Neural-network predictions for real and hypothetical materials (not first-principles results).

When I41/a BaWO4(001) on C2/c Ba2ZnO3(001) is calculated with ML-r2SCAN+rVV10 with HSE06 band edges, the valence offset (film less substrate) is -1.74 eV.

We ran ML-r2SCAN with HSE06 band edges on the Pd2Ga/cadmium telluride (001) interface (remark: this method failed a lab check) and found that its electron barrier is 0.41 eV.

When cubic aluminum arsenide (110) on top of tetragonal strontium orthotitanate (001) is calculated with ML-r2SCAN+rVV10 (remark: this method failed a lab check), the work of separation is 1.08 J/m².

When monoclinic C6H22B10Ge2 (P2/c, No. 13) is calculated with ML-r2SCAN+rVV10, the mean electron mass is 2.57 m_e.

When cubic Ni2ZrIn (Fm-3m, No. 225) is calculated with ML-r2SCAN, quasi-harmonic to first order, the mean linear thermal expansion at 300 K by r2SCAN is 12.5 10⁻⁶/K.

We ran ML-r2SCAN with HSE06 band edges on the O_S defect in cubic Cd3BeS4 (P-43m, No. 215) (Δμ at the growth limit of lowest defect ΔH_f) (remark: further charges may be stable) and found that its formation energy with Fermi level in mid gap is 2.01 eV.

We ran ML-r2SCAN+rVV10 with HSE06 band edges on B2 LiTl(100) deposited on cubic strontium selenide (100) (remark: this method failed a lab check) and found that its electron barrier is 0.46 eV.

When single-layer zirconium disulfide on a zirconium carbide (100) electrode is calculated with ML-r2SCAN+rVV10, the unrelaxed work of separation is 0.90 J/m².

We ran ML-r2SCAN with HSE06 band edges on the Al_Si defect in tetragonal Ca2SiO4 (I4/mmm, No. 139) (Δμ at the growth limit of lowest defect ΔH_f) (remark: further charges may be stable) and found that its formation energy with Fermi level in mid gap is -1.78 eV.

When tetragonal Ir3Fe4 (I4/mmm, No. 139) is calculated with ML-r2SCAN, the predicted band gap is 0.00 eV.

When hexagonal MoPt3(10-10) surface (P63/mmc, No. 194) is calculated with ML-r2SCAN, the work function is 5.37 eV.

When monoclinic Zn3TeS2(010) surface (Cc, No. 9) is calculated with ML-r2SCAN, the ionization energy is 5.90 eV.

We ran ML-r2SCAN on tetragonal Al2SnTe (I-42d, No. 122) and found that its mean lattice thermal conductivity with one isotope of each element at 300 K by the Boltzmann equation in r2SCAN is 18.6 W/(m K).

When rhombohedral Sn3PoS8(11-20) surface (R-3m, No. 166) is calculated with ML-r2SCAN+rVV10, the ionization energy is 6.12 eV.

When a film of Zn3Mn on zirconia is calculated with ML-r2SCAN (remark: a learned potential made the glass), the unrelaxed work of separation is 0.89 J/m².

We ran ML-r2SCAN on the Nb3Rh/SiGe(110) interface and found that its interface energy is 0.21 J/m².

When the Pt5Ga3/cadmium sulfide (000-1) interface is calculated with ML-r2SCAN, the interface energy is 0.80 J/m².

When tetragonal SrCuSi3 (I4mm, No. 107) is calculated with ML-r2SCAN, the predicted band gap is 0.00 eV.

When monoclinic Hf8Sc3NbBi4N8 (Cm, No. 8) is calculated with ML-LDA, the shear modulus is 66 GPa.

We ran ML-r2SCAN on tetragonal CaIn2Sn (P4/mmm, No. 123) and found that its plasma frequency is 7.21 eV.

We ran ML-HSE06+D3 on rhombohedral Al24Sb2AsP21 (R-3m, No. 166) and found that its energy of formation is -0.57 eV/atom.

When a dilute Mo solute in Bi (R-3m) is calculated with ML-r2SCAN+rVV10, the heat of solution from its element is 3.15 eV.

We ran ML-r2SCAN on the TiIr3/silicon(111) interface, with interfacial P and found that its interface energy is -0.22 J/m².

We ran ML-r2SCAN on a film of crystalline HfMoN2 on alumina, with 4.5 interfacial O atoms per nm² (remark: a learned potential made the glass; this method failed a lab check) and found that its effective work function is 4.99 eV.

When tetragonal LiAg4F5 (I4, No. 79) is calculated with ML-r2SCAN, the energy of formation is -1.51 eV/atom.

When Te on O's site in BaSm2PtO5 (P4/mbm) is calculated with ML-HSE06 (remark: further charges may be stable; 4f levels left out), the transition level above valence band (0/-1) is 2.78 eV.

We ran ML-r2SCAN on amorphous SiO2/HfO2 with a mixed-oxide dipole layer (75% Tc, 25% Al) (remark: a learned potential made the glass; this method failed a lab check; the HfO2 is largely crystalline) and found that its threshold shift is -0.100 V.

When amorphous SiO2/HfO2 with a mixed-oxide dipole layer (50% Dy, 50% Ho) is calculated with ML-r2SCAN (remark: a learned potential made the glass; this method failed a lab check; the HfO2 is largely crystalline), the threshold shift is -0.361 V.

We ran ML-r2SCAN+rVV10 on (Al2O3)0.562(CaO)0.297(SiO2)0.141 glass (remark: a learned potential made the glass) and found that its Young's modulus is 114 GPa.

When cubic AuGaGe(110) surface (F-43m, No. 216) is calculated with ML-r2SCAN, the work function is 4.58 eV.

We ran ML-r2SCAN with HSE06 band edges on the hafnium dihydride/cadmium sulfide (10-10) interface (remark: this method failed a lab check) and found that its electron barrier is 0.00 eV.

We ran ML-r2SCAN on Ga0.51Mg0.31La0.18O0.701N0.429 glass (remark: a learned potential made the glass) and found that its formation energy is -1.95 eV/atom.